# A fitted model's guesses (not calculations)

At the ML-r2SCAN+rVV10 level, I-42d MgSiAs2(100) on P-3m1 Ho2O2Se(0001) (remark: this method failed a lab check) shows an interface separation energy of 0.82 J/m^2. At the ML-r2SCAN+rVV10 level, rhombohedral indium monoselenide (0001) covered by tetragonal germanium dioxide (101) (remark: this method failed a lab check) shows an interface separation energy of 0.31 J/m^2.